Predictions of a model fitted to DFT for real and hypothetical materials:

ML-PBEsol+U, on the structure from r2SCAN+rVV10, of the electrons alone, at long wavelengths gives Cs2GeSnS4 [No. 70] a birefringence of 0.29.
ML-r2SCAN, of the electrons alone, at long wavelengths gives Na2Cr3Hf4W3O24 [P1] a birefringence of 0.21.
ML-HSE predicts that Cs7AlP2S12 [No. 2] has a birefringence of 0.06.
ML-HSE gives NiCoMnO5(OH) [No. 12] a birefringence of 0.47.
ML-HSE gives Pr2MgTi3Ni3O13 [No. 31] a birefringence of 0.06.
ML-HSEsol, of the electrons alone, at long wavelengths gives Rb2Mg3SiP4 [No. 8] a birefringence of 0.14.
ML-r2SCAN, of the electrons alone, at long wavelengths predicts that Al2Ge2O7 [No. 15] has a birefringence of 0.03.
ML-r2SCAN, of the electrons alone, at long wavelengths predicts that Mg2Zn3SeTe4 [No. 119] has a birefringence of 0.01.
ML-r²SCAN gives AgHoBeF6 [No. 11] a birefringence of 0.03.
ML-r2SCAN and HSE06 predicts that PtVO4 [I41md] has a birefringence of 0.16.
ML-r2SCAN+U and HSE06 predicts that Li2Mn(SeO4)2 [No. 14] has a birefringence of 0.03.
ML-HSE gives AgNa2BO3 [No. 59] a birefringence of 0.10.
ML-HSE gives KH5P2O6 [No. 15] a birefringence of 0.04.
ML-r²SCAN predicts that LiDyO2 [P21/c] has a birefringence of 0.04.
ML-r2SCAN+U and HSE06 predicts that Hf2TiO5 [No. 63] has a birefringence of 0.11.
ML-HSE predicts that NaLaCoTeO6 [No. 4] has a birefringence of 0.04.